ML-HSE06 hybrid DFT gives the point defect V$_\text{Te}$ in LiTe in No. 160 (remark: further charges may be stable) a (0/-) acceptor level above the valence band of 1.0 eV. ML-r2SCAN with HSE06 band edges predicts that N on O's site in Ca2YTaO6 in Fm-3m (remark: further charges may be stable) has a (0/-) acceptor level above the valence band of 1.7 eV.